Neural-network predictions (not calculations):

Formula, Space group, Case, Method, Remark, Result
K2LiLuAs2, Ibam, "neutral Lu vacancy, Lu-rich", ML-r²SCAN, -, E_f 4.74 eV
Zn0.875Cd0.125Te/GaSb on In0.1875Al0.8125Sb(001), -, -, ML-HSE06 + spin-orbit coupling, this method failed a lab check, conduction band offset of the second layer with respect to the first layer -0.61 eV
amorphous Si₀.₄₅Mg₀.₃₄Sr₀.₂₁O₁.₀₄N₀.₂₈, -, -, an ML model of a learned potential, -, mass density 3.22 g/cm3
amorphous Mg₅₁Fe₄₉, -, -, ML-r²SCAN, a learned potential made the glass, mass density 4.02 g/cm3
LaTeF, P6₃/mmc, -, ML-r²SCAN, -, shear modulus G 39.1 GPa
"(Cs,Tm)Ox-inserted amorphous SiO₂/HfO₂ (inserted cations: 50% Cs, 50% Tm)", -, -, ML-r²SCAN, a learned potential made the glass; this method failed a lab check; the HfO2 is largely crystalline, ΔVth -1.106 V
Sc₆InSiNi₄, I4₁/amd, "neutral Sc monovacancy (V_Sc), μ_Sc at the Sc-rich limit", ML-r²SCAN, -, E_f 1.95 eV
amorphous S₈₂Si₁₃Sb₅, -, -, an ML model of a learned potential, -, mass density 2.06 g/cm3
praseodymium indate, P6₃cm, -, ML-r²SCAN, -, average linear thermal expansivity at room temperature 6.9 10⁻⁶/K
CaGa₄O₇(100) deposited on SrO(100), -, -, ML-r2SCAN+rVV10 with HSE06 band edges, -, valence band offset of the film with respect to the substrate -0.50 eV
amorphous Hf39Zr23Ge20Ga18 oxide, -, -, ML-r2SCAN+rVV10, a learned potential made the glass, Young's modulus E 122 GPa
Pd₉BiGa₄Er₃Sr₃Se₁₀, R3̄m, -, ML-GW (G0W0 from r2SCAN), 4f levels left out, predicted Eg 0.53 eV
Ba₅Be₂Si₂Bi₂PbO₉, P1̄, "neutral Si monovacancy (V_Si), μ_Si at the Si-rich limit", ML-r²SCAN, -, E_f 5.79 eV
InBaO₃, Pm3̄m, -, "ML-r2SCAN, quasi-harmonic to first order", -, r²SCAN orientation-averaged coefficient of linear thermal expansion at room temperature 14.2 10⁻⁶/K
TaAu4Zn5, P4/mmm, -, ML-r²SCAN, -, shear modulus G 34.1 GPa
Au₃Cu/3C-SiC(110) stack, -, -, ML-r2SCAN with HSE06 band edges, this method failed a lab check, φBn 0.49 eV
Ga₅Co₁₀Mn₄Hf, R3̄m, -, ML-r²SCAN, -, bare plasma frequency ωpl 2.53 eV
InBa₂AsS₂, Imm2, (010) face, ML-r²SCAN, -, specific surface energy 0.38 J/m^2
Mg₇Ti₃, P2/m, -, ML-GGA-PBEsol, -, shear modulus G 27.9 GPa
tetragonal GeO₂(110)/SrP(101̄0) interface, -, -, ML-r2SCAN+rVV10, this method failed a lab check, separation work 1.66 J/m^2
BiMn₂Te, P4/nmm, -, ML-r²SCAN, -, bare plasma frequency ωpl 2.14 eV
Fe₆Ti₃SrSi₃O₁₆, Ama2, at a temperature of 300 K, ML-r2SCAN+U, -, lattice thermal conductivity κl in the absence of isotopic disorder 2.89 W/(m K)
Ca₂AsBr, R3̄m, (0001) face, ML-r²SCAN, -, IP 4.60 eV
Pt₅Bi₂In₃Tl₅, P4̄m2, (001) face, ML-r2SCAN+rVV10, -, workfunction 3.83 eV